cubic Rb2PbCl6 (111)/hexagonal Si3N4 (11-20) interface
functional: ML-r2SCAN+rVV10
remark: this method failed a lab check
ideal work of separation: 1.18 J m-2